Machine-learning estimates, not calculations

Crystal  Symmetry  Case  Theory  Remark  Result
θ-alumina  -  silicon–germanium complex (Si$_{O}$–Ge$_{Al}$)  surrogate HSE06  shallow levels aren't counted  ε(+1/+3) − E$_v$ 1.92 eV
4H-silicon carbide  -  scandium–arsenic complex (Sc$_{Si}$–As$_{C}$)  surrogate HSE06  -  association energy (neutral defects, positive means attraction) 3.24 eV
ceria (CeO$_2$)  -  nitrogen–scandium complex (N$_{i}$–Sc$_{Ce}$)  ML-predicted HSE06  -  association energy (Sc$_{Ce}^{-1}$ + N$_{i}^{+1}$ -> (Sc$_{Ce}$-N$_{i}$)$^{0}$, positive means attraction) 0.96 eV
low quartz (silica)  -  fluorine–vacancy complex (F$_{i}$–V$_{O}$)  estimated HSE06  -  association energy (p-type limit, E$_F$ = E$_v$, positive means attraction) 1.86 eV
monoclinic HZO (HfZrO$_4$)  Pc, No. 7  zinc–carbon complex (Zn$_{Zr}$–C$_{O}$), ordered alloy  ML-HSE06  -  association energy (Fermi level at the host's own trapped hole's level, positive means attraction) 2.08 eV
monoclinic IGZO (InGaZnO$_4$)  P2/m, No. 10  manganese–titanium complex (Mn$_{i}$–Ti$_{Zn}$), ordered alloy  ML-HSE06  shallow levels aren't counted  ε(+4/+5) − E$_v$ 0.71 eV
zincblende zinc telluride  -  titanium–indium complex (Ti$_{Zn}$–In$_{Zn}$)  estimated HSE06  -  association energy (neutral defects, positive means attraction) 0.47 eV
c-indium oxide  -  zinc–manganese complex (Zn$_{In}$–Mn$_{In}$)  surrogate HSE06  -  association energy (Mn$_{In}^{+1}$ + Zn$_{In}^{0}$ -> (Mn$_{In}$-Zn$_{In}$)$^{+1}$, positive means attraction) 0.76 eV
rutile TiO2  P42/mnm  Ca on Ti's site next to interstitial Mn  ML-predicted HSE06  -  association energy (Ca$_{Ti}^{0}$ + Mn$_{i}^{+4}$ -> (Ca$_{Ti}$-Mn$_{i}$)$^{+4}$, positive means attraction) 0.33 eV
zinc-blende SiGe  F-43m  Ga on Si's site next to N on Si's site, an ordered alloy  surrogate HSE06  -  association energy (neutral defects, positive means attraction) 0.87 eV
beta-gallium oxide  -  chlorine–boron complex (Cl$_{i}$–B$_{Ga}$)  ML-HSE06  shallow levels aren't counted  E$_c$ − ε(0/+1) 1.41 eV
silicon-I  -  lithium–carbon complex (Li$_{i}$–C$_{i}$)  surrogate HSE06  -  association energy (neutral defects, positive means attraction) 1.34 eV
cubic magnesium oxide (MgO)  Fm$\bar{3}$m, No. 225  sulfur–lithium complex (S$_{O}$–Li$_{Mg}$)  ML-predicted HSE06  -  association energy (Li$_{Mg}^{-1}$ + S$_{O}^{+2}$ -> (Li$_{Mg}$-S$_{O}$)$^{+1}$, positive means attraction) 1.76 eV
ferroelectric orthorhombic hafnium oxide  -  titanium–selenium complex (Ti$_{Hf}$–Se$_{O}$)  ML-HSE06  shallow levels aren't counted  ε(0/+2) − E$_v$ 1.87 eV
ZrO2  P42/nmc  Ga migration by the interstitial mechanism, tetragonal, charge +3  estimated r2SCAN  -  migration barrier 1.99 eV
LaAlO3  R-3c  Si migration by the interstitial mechanism, rhombohedral, charge +2  ML-predicted r2SCAN  -  migration barrier 1.62 eV